Neither calculated nor measured, every value below is a machine-learned model's estimate of what the named method would find. Some random noise has been added.

The relaxed work of separation (cost per unit area of detaching the film, with the impurity on the more favourable face) obtained with ML-estimated r2SCAN for the Au(111)/NbC(110) (rock salt structure) stack with a sheet density of 1.1e15 O atoms per cm² between the layers (remark: not checked against measurements) is about 0.2 J/m².
The ML-estimated r2SCAN+rVV10 result for the relaxed separation work of cubic perovskite-type SrMoO3(110) covered first with 1.4e15 F atoms per square centimetre and then with W(110) (remark: this method has passed no lab check, and failed one on pairs that react) is about 1.98 J/m².
[ML-estimated r2SCAN] The work of separation (relaxed separated slabs minus the joined interface, per unit area, with the impurity on its preferred side) for the NiAl(110)/TiB(210) (FeB structure) stack with C at 0.43 monolayer coverage between the layers (remark: not checked against measurements) is 1.9 J/m2.
The ML-estimated r2SCAN data give the work of separation (relaxed separated slabs minus the joined interface, per unit area, with the impurity on its preferred side) for Sb(0001) bonded to LaPO4(010) (monazite structure) with an amount of Zr equivalent to 1.12 ML in between (remark: not checked against measurements) as 0.0 J/m2.
When Mo(110) on KCl(001) (rock salt structure) with P at an areal density of 4.6 nm^-2 trapped beneath the film (remark: not checked against measurements) is treated with ML-estimated r2SCAN, the work of separation is 0.04 J/m².
Property: impurity-modified work of separation; system: Nb-ended 211 MAX-type Nb2AlC(0001) covered first with 10.7 atoms of Cl per square nanometre and then with In(101) (remark: not checked against measurements); ML-estimated r2SCAN value: 0.0 J/m2.
We consider a layer of Ru(0001) on a substrate of TaN(11-20) (ε-TaN structure) with 12.5 atoms of C per square nanometre sandwiched between them (remark: not checked against measurements), for which the ML-estimated r2SCAN work of separation (relaxed separated slabs minus the joined interface, per unit area, with the impurity on its preferred side) is about 1.35 J/m².
The ML-estimated r2SCAN+rVV10 prediction for the relaxed adhesion energy (work per area to split the interface, minimized over which surface keeps the impurity) of Ir(111)/ZnGa2O4(001) (spinel structure) with 3/4 ML of Mn between film and substrate (remark: this method failed a lab check: a work of adhesion's change between two substrates) is about 2.92 J/m2.
We report the ML-estimated r2SCAN relaxed film-substrate work of separation for an interface holding 3.1e14 P atoms per square centimetre between Rh(001) and ZnAl2O4(001) (spinel structure) (remark: not checked against measurements) as 0.8 J/m².
The ML-estimated r2SCAN+rVV10 prediction for the work of adhesion (energy per area to part the interface into relaxed surfaces, leaving the impurity where the energy is lower) of a layer of Cu(111) on a substrate of NiGe(111) (MnP structure) with B at 1/3 monolayer coverage sandwiched between them (remark: this method has passed no lab check, and failed one on pairs that react) is 2.58 J/m2.
Method: ML-estimated r2SCAN; property: relaxed separation work; structure: Au(111) on RuO2(101) (rutile structure) with 8.2 atoms of Cl per square nanometre trapped beneath the film (remark: not checked against measurements); value: about 0.5 J/m².
The short answer is that the ML-estimated r2SCAN film-substrate work of separation (including relaxation, with the impurity remaining on the surface where it is more stable) for an overlayer of Sb(0001) on LaOBr(001) (matlockite structure) with 7.3e14 atoms/cm² of O at the buried interface (remark: not checked against measurements) is about 0.12 J/m².
ML-estimated r2SCAN+rVV10 relaxed interfacial work of separation for Cu(001) on ZnO(10-10) (wurtzite structure) with F at a coverage of 1/2 ML where the two meet (remark: this method failed a lab check: a work of adhesion's change between two substrates): 1.1 J/m2.
